These calculated values have been blurred a little, so none is exact

sinoite (Si2N2O), O substituting for N paired with O at a N site by approximate HSE06 (remark: the host may rearrange around O_N–O_N(-1)) => -1/-2 charge-state transition energy above the VBM 5.38 eV
polar orthorhombic HfO2, zirconium replacing a hafnium atom by approximate HSE06 => energy of the 0/-1 transition above the valence band top 5.95 eV
h-BN, nearest-neighbor pair of a vacant B site and substitutional Si on the B sublattice by approximate HSE06 (remark: Si_B–v_B(+1) has rearranged away from the named sites) => +1/0 charge-state transition energy above the VBM 1.81 eV
monoclinic ZrO2, complex of Cl on the O site and Y on the Zr site by approximate HSE06 => 0/-1 ionization level above the VBM 5.1 eV
bulk 2H-MoS2, Se in place of one S atom beside C on the S site by approximate HSE06 (remark: C_S–Se_S(-1) has its parts in two layers; C_S–Se_S(-2) has its parts in two layers) => (-1/-2) level measured from the valence band maximum 1.63 eV
anatase TiO2, Mg_Ti-Mg_Ti pair by approximate HSE06 (remark: the host may rearrange around Mg_Ti–Mg_Ti(0); the host may rearrange around Mg_Ti–Mg_Ti(-1)) => position of the 0/-1 level above the VBM 0.91 eV
wurtzite AlN (space group P63mc), interstitial H atom directly beside the Hf-on-Al substitution by approximate HSE06 => ε(+2/0) above the valence band maximum 2.22 eV
zinc-blende GaAs (space group F-43m), substitutional Te on the As site adjacent to the Ga-on-As substitution by approximate HSE06 => ε(0/-1) referenced to the valence band edge 0.64 eV
rhombohedral LaAlO3, first-neighbour pair formed by a single La vacancy and one Si atom in place of a host Al atom by approximate HSE06 (remark: the host may rearrange around Si_Al–v_La(0)) => 0/-1 ionization level above the VBM 0.39 eV
silicon, Se on Si's site by approximate HSE06 => transition level above valence band (+1/0) 0.78 eV
4H-SiC (space group P63mc), vacant C site as a nearest neighbour of a vacancy on the Si sublattice by approximate HSE06 => transition level above valence band (0/-1) 2 eV
hexagonal La2O3, complex of Sr substituting for La and a missing La atom by approximate HSE06 (remark: the host may rearrange around Sr_La–v_La(-2)) => location of ε(-2/-4) above the valence band edge 1.43 eV
rutile GeO2, nearest-neighbor pair of a N_O substitution and As replacing a Ge atom by approximate HSE06 (remark: As_Ge–N_O(+4) has rearranged away from the named sites; As_Ge–N_O(+4) may not be converged) => +4/+1 charge-state transition energy above the VBM 0.17 eV
beta-Ga2O3, lithium substituting for gallium beside hafnium on the gallium site by approximate HSE06 => thermodynamic +1/0 level above the valence band 1.36 eV
HfZrO4 (space group Pc), one La atom in place of a host Hf atom and La substituting for Hf side by side, an ordered alloy by approximate HSE06 (remark: the host may rearrange around La_Hf–La_Hf(0); La_Hf–La_Hf(-2) can rearrange into a lower defect; La_Hf–La_Hf can rearrange into a lower defect) => (0/-2) level measured from the valence band maximum 1.28 eV
HfSiO4 (space group I41/amd), Ti atom occupying a Hf site by approximate HSE06 => position of the +1/0 level above the VBM 0.25 eV
B1 MgO, complex of N replacing an O atom and a vacancy on the O site by approximate HSE06 (remark: N_O–v_O(+5) may not be converged) => E(+5/+2) − E_VBM 0.32 eV
cassiterite (SnO2), Ga-on-Sn substitution directly beside F occupying one O site by approximate HSE06 => transition level above valence band (+1/0) 0.67 eV
zinc-blende CdTe, missing cadmium atom by approximate HSE06 => 0/-2 thermodynamic level (from VBM) 0.23 eV
α-Al2O3, Si at an Al site next to Zn substituting for Al by approximate HSE06 => E(+1/0) − E_VBM 0.85 eV
InGaZnO4 (space group P2/m), F replacing an O atom next to Sn on the In site, an ordered alloy by approximate HSE06 (remark: at or just beyond a band edge in HSE06) => ε(+2/0) − E_V 3.24 eV
zinc-blende AlAs, complex of O substituting for As and a single Al vacancy at nearest-neighbour separation by approximate HSE06 => transition level above valence band (-1/-2) 0.95 eV
bulk 2H-WS2, N_S-Ta_W pair by approximate HSE06 => -1/-2 level, VBM-referenced 0.33 eV
diamond (C), nearest-neighbor pair of an extra, interstitial C atom and substitutional Al on the C sublattice by approximate HSE06 => transition level above valence band (0/-1) 2.55 eV